The following values are all machine-learning estimates of the named functional's results, rather than calculations or measurements. Some random noise has been added.

Within the surrogate HSE06 approximation, the pair stabilization energy (energy saved by combining two neutral defects into a neutral complex) for aluminum at a site normally held by Te and a single chromium adatom side by side in ML MoTe$_2$ takes the value 1.52 eV.
Note that the surrogate HSE06 binding energy (positive if they attract) (between neutral defects) for a complex of an interstitial Mo atom and S on the O site in α-SnO (P4/nmm, no. 129) is 0.46 eV.
Result for H on N's site next to interstitial S in beta-Si3N4 (P63/m), surrogate HSE06 level, binding energy (positive if they attract) (between neutral defects): 4.2 eV.
The surrogate HSE06 functional places the pairing energy (neutral defects, > 0 is attractive) for the antimony–bromine complex (Sb_O–Br_O) in α-quartz germanium dioxide at about 2.2 eV.
In the case of hafnium substituting for W and a single palladium adatom on neighbouring sites in ML WSe$_2$, the binding energy (neutral pair relative to its separate neutral parts, positive if bound) from surrogate HSE06 is 2.09 eV.
In the case of interstitial Zn adjacent to a B interstitial in zinc-blende boron monoarsenide, the binding energy (positive if they attract) (between neutral defects) from surrogate HSE06 is 1.1 eV.
What does surrogate HSE06 give for the pairing energy (neutral defects, energy cost of separating the pair) of a pair made of a missing oxygen atom and a manganese interstitial defect (v_{O}–Mn_{i}) in monoclinic hafnium oxide (P21/c, no. 14)? 1.7 eV.
The surrogate HSE06 binding energy (positive if they attract) (between neutral defects) for a vacancy of As next to Cu on B's site in cubic BAs (F-43m) is 2.4 eV.
The Eb (neutral pair from neutral constituents, positive means attraction) for an As_Zn-Auᵢ pair in InGaZnO₄ (P2/m, monoclinic, compositionally ordered alloy), according to surrogate HSE06, is 1.6 eV.
Note on the Sc<sub>i</sub>-S<sub>As</sub> complex in zinc-blende BAs: binding energy for neutral defects (positive = bound) with surrogate HSE06 is 1.15 eV.
We report the surrogate HSE06 pair binding energy (energy released on pairing) for neutral defects for the (N_O–Sb_O) defect complex in cubic indium oxide as about 1.1 eV.
